Neural-network predictions for possibly hypothetical materials (not first-principles results)

F-43m ZnS(110) on Fm-3m KH(110) by ML-r2SCAN+rVV10 (remark: this method failed a lab check) → work of separation 1.1 J/m²
SrRhRu2Al2 intermetallic (space group Pmma, no. 51) by ML-r2SCAN meta-GGA → formation energy -0.5 eV per atom